Fe0.62Ni0.38As / ML-estimated hardness / 6.8 GPa
YAlBr12C3 / ML-estimated hardness / 0.9 GPa
Tl3Hf2I8Br3 / ML-estimated hardness / 0.9 GPa
AlBV / ML-estimated hardness / 8 GPa
Cu2.5Ge1.5 / ML-estimated hardness / 15 GPa